Surrogate-model predictions

Q: What does surrogate HSE06 give for a single Zn atom replacing Si paired with an empty O lattice site at nearest-neighbour distance in low quartz (SiO2) (remark: shallow levels aren't counted)?
A: The transition level for 0/-1 relative to the VBM is 4.09 eV.

Q: What does surrogate HSE06 give for P on O's site next to Sc on Ga's site in beta-Ga2O3?
A: The charge-conserving binding energy for P_O(+3) + Sc_Ga(0) → P_O–Sc_Ga(+3) is -0.01 eV.

Q: What does ML-predicted HSE06 give for a nearest-neighbor pair of a Li_i interstitial and O at a Mg site in periclase (MgO) (remark: shallow levels aren't counted)?
A: The charge transition level (-2/-3) below the conduction band minimum is 0.66 eV.

Task: estimate the ML-r2SCAN result for mobile interstitial Ta [+5] in ZrO2 (tetragonal).
Answer: diffusion barrier 2.97 eV

Task: estimate the ML-estimated HSE06 result for substitutional Hf on the Ca site immediately neighbouring one Ni atom in an interstitial position in fluorite CaF2.
Answer: association energy for Hf_Ca(0) + Ni_i(-1) → Hf_Ca–Ni_i(-1) 0.87 eV

Q: What does ML-estimated HSE06 give for a complex of Zn at a Ga site and a Cl atom at an interstitial site in zinc-blende GaP (remark: shallow levels aren't counted)?
A: The -1/-2 level below the conduction band minimum is 0.63 eV.

Task: estimate the ML-HSE06 result for As on N's site next to interstitial Li in wurtzite AlN (remark: shallow levels aren't counted).
Answer: transition level above valence band (+4/+3) 0.08 eV

Task: estimate the ML-HSE06 result for Al on the Ge site next to Te replacing a Ge atom in Ge-I.
Answer: pair binding energy at total charge +1 0.84 eV

Task: estimate the ML-estimated HSE06 result for a nearest-neighbor pair of a C interstitial and a Re_Si substitution in silicon.
Answer: binding energy of the +1 complex 1.66 eV

Q: What does ML-HSE06 give for substitutional O on the C site paired with the Cu interstitial at nearest-neighbour distance in 4H-SiC?
A: The binding energy (positive if they attract) (O_C(0) + Cu_i(-1) → O_C–Cu_i(-1)) is 1.31 eV.

Q: What does ML-predicted HSE06 give for B substituting for Al next to W in place of one Al atom in rhombohedral LaAlO3 [R-3c]?
A: The stabilization energy of the pair in B_Al(0) + W_Al(0) → B_Al–W_Al(0) is 0.21 eV.

Task: estimate the ML-HSE06 result for W on Zr's site next to Zn on Zr's site in Hf0.5Zr0.5O2 in hafnia's polar orthorhombic form, with Hf and Zr in alternate (001) planes.
Answer: binding energy of the complex formed via W_Zr(+2) + Zn_Zr(-2) → W_Zr–Zn_Zr(0) 1.01 eV

Task: estimate the ML-estimated HSE06 result for a Fe atom at an interstitial site beside P on the Te site in zinc-blende CdTe [F-43m].
Answer: binding energy (positive if they attract) (P_Te(-1) + Fe_i(0) → P_Te–Fe_i(-1)) 0.25 eV

Q: What does estimated HSE06 give for interstitial Ga next to interstitial H in hexagonal GaN?
A: The binding energy associated with Ga_i(+1) + H_i(-1) → Ga_i–H_i(0) is 1.77 eV.

Q: What does surrogate HSE06 give for a nearest-neighbor pair of an extra, interstitial N atom and Fe on the Ti site in antiferrodistortive SrTiO3 (remark: shallow levels aren't counted)?
A: The ε(-1/-2) above the valence band maximum is 2.38 eV.

Task: estimate the estimated HSE06 result for a single Fe interstitial and Zn on the Ce sublattice on neighbouring sites in fluorite CeO2.
Answer: pair binding energy for a Fermi level at mid-gap 1.91 eV

Q: What does estimated HSE06 give for the O interstitial as a nearest neighbour of the F-on-O substitution in α-Al2O3 (remark: shallow levels aren't counted)?
A: The +2/+1 thermodynamic level (from VBM) is 0.74 eV.

Q: What does ML-estimated HSE06 give for substitutional Mo on the W sublattice beside Fe at a W site in tungstenite (WS2) [P63/mmc]?
A: The binding energy (positive if they attract) (Fe_W(-2) + Mo_W(0) → Fe_W–Mo_W(-2)) is -0.19 eV.

Q: What does ML-estimated HSE06 give for the first-neighbour pair formed by Hf substituting for Zn and Zn substituting for Te in zinc-blende ZnTe (remark: shallow levels aren't counted)?
A: The thermodynamic +1/0 level above the valence band is 2.19 eV.

Q: What does ML-HSE06 give for the In-on-Ga substitution next to a single F interstitial in zinc-blende GaAs (remark: shallow levels aren't counted)?
A: The transition level below conduction band (+1/-1) is 1.18 eV.

Task: estimate the surrogate HSE06 result for Ni at an interstitial site adjacent to Mn at a site normally held by Sc in bixbyite Sc2O3.
Answer: stabilization energy of the pair in Mn_Sc(+1) + Ni_i(+3) → Mn_Sc–Ni_i(+4) -0.49 eV

Task: estimate the ML-estimated r2SCAN result for interstitial He atoms with charge 0 in zinc-blende AlAs.
Answer: migration enthalpy 0.85 eV

Task: estimate the ML-HSE06 result for interstitial N next to interstitial Ni in zinc-blende InP.
Answer: binding energy evaluated at the conduction band's bottom 0.64 eV

Q: What does ML-HSE06 give for Zn on Si's site next to interstitial Ni in SiGe, ordered as zinc blende (the real alloy is random) (remark: shallow levels aren't counted)?
A: The (-1/-2) level measured from the valence band maximum is 0.78 eV.